Surrogate-model predictions

rhodium (111)/rock salt-structured tantalum nitride (001) | ML-predicted r²SCAN+rVV10 (remark: this method has passed no lab check, and failed one on pairs that react) | ideal work of separation 4.6 J m-2
palladium (110) on CZTSe (100) | ML-predicted r²SCAN+rVV10 (remark: this method failed a lab check: work of separation) | ideal work of separation 2.5 J m-2